Machine-learning estimates, not calculations

{"formula": "4H-SiC", "sg": "P63mc", "case": "Mg_Si substitution paired with a Mn_Si substitution", "xc": "ML-predicted HSE06", "binding energy evaluated at the valence band's top [eV]": 0.15}
{"formula": "monoclinic HfO2", "case": "nearest-neighbour pair of Li at a site normally held by Hf and Lu at a site normally held by Hf", "xc": "estimated HSE06", "binding energy of the complex formed via Li_Hf(0) + Lu_Hf(-1) → Li_Hf–Lu_Hf(-1) [eV]": 0.51}
{"formula": "monoclinic ZrO2", "sg": "P21/c", "case": "single In atom replacing Zr and a single Cl atom replacing O side by side", "xc": "ML-predicted HSE06", "remark": "shallow levels aren't counted", "+2/0 level relative to the VBM [eV]": 0.75}
{"formula": "2H-AlN", "case": "Mg replacing an Al atom paired with a Na interstitial", "xc": "estimated HSE06", "binding energy associated with Mg_Al(0) + Na_i(+1) → Mg_Al–Na_i(+1) [eV]": 0.3}